Estimates from a network trained on simulations for possibly hypothetical materials (not simulated directly)

Calculations on PbHoAuSe3 [Pnma] with ML-r2SCAN meta-GGA yield an energy separation between the two highest valence bands of 0.028 eV. With ML-r²SCAN+rVV10, we obtain for tetragonal MgF2 (100)/rhombohedral RbErS2 (0001) an interface dipole (ID) of 1.12 eV.